Output of a DFT surrogate for possibly hypothetical materials

Q: What does ML-r2SCAN+rVV10 give for In3SeI7 (P3m1)?
A: The bulk over shear modulus is 1.9.

Q: What does ML-r2SCAN give for La2Co2As2N (C2/m)?
A: The bulk over shear modulus is 1.8.

Task: estimate the ML-r2SCAN result for CaZnGa7Pt5 (P-1).
Answer: bulk over shear modulus 3.6

Q: What does ML-r2SCAN give for Fe3Ag (P-1)?
A: The bulk over shear modulus is 2.9.

Q: What does ML-r2SCAN+rVV10 give for La8As3Te4S (R-3m)?
A: The bulk over shear modulus is 1.8.

Task: estimate the ML-r2SCAN result for Zr3Nb8Cu (Cmcm).
Answer: bulk over shear modulus 4.5

Q: What does ML-r2SCAN give for YNiAgZn (R3m)?
A: The bulk over shear modulus is 2.9.

Q: What does ML-r2SCAN give for Rh5Zn6 (Immm)?
A: The bulk over shear modulus is 2.6.

Task: estimate the ML-r2SCAN+U+rVV10 result for C2H14CuF8N2O4Ga2 (P-1).
Answer: bulk over shear modulus 2.2

Task: estimate the ML-r2SCAN result for La5Sc8Te2As10P (Imm2).
Answer: bulk over shear modulus 1.6

Task: estimate the ML-r2SCAN result for Sr2RuRh4As3 (Imma).
Answer: bulk over shear modulus 2.3

Task: estimate the ML-r2SCAN+rVV10 result for Mg8Ga4Sb2As4O11 (C2/c).
Answer: bulk over shear modulus 1.8

Q: What does ML-r2SCAN+rVV10 give for SnSbTe (P-3m1)?
A: The bulk over shear modulus is 1.6.

Task: estimate the ML-r2SCAN+U result for SrMnO2 (Pmmn).
Answer: bulk over shear modulus 2.0

Q: What does ML-r2SCAN give for ScCu2ZnGa2 (P-3m1)?
A: The bulk over shear modulus is 2.4.

Task: estimate the ML-r2SCAN result for CaZrAlCrAs2 (C2).
Answer: bulk over shear modulus 1.7

Q: What does ML-r2SCAN+U give for FZrO4 (P-3m1)?
A: The bulk over shear modulus is 2.6.

Task: estimate the ML-r2SCAN+U result for AgNb(SeO4)2 (C2/m).
Answer: bulk over shear modulus 1.8

Q: What does ML-r2SCAN give for VRu2B2 (I4/mmm)?
A: The bulk over shear modulus is 1.9.

Task: estimate the ML-r2SCAN+rVV10 result for ScGa2Te4 (R-3m).
Answer: bulk over shear modulus 2.3

Task: estimate the ML-r2SCAN result for MgZrF6 (magnesium hexafluorozirconate) (R-3).
Answer: bulk over shear modulus 0.90

Task: estimate the ML-r2SCAN result for Y21Al24Zn16Co8Ni3 (Cm).
Answer: bulk over shear modulus 1.6

Q: What does ML-r2SCAN+rVV10 give for Mg8BeZn7Te14S2 (Pnma)?
A: The bulk over shear modulus is 2.5.

Q: What does ML-r2SCAN+rVV10 give for Y3AlSb4 (R3m)?
A: The bulk over shear modulus is 1.9.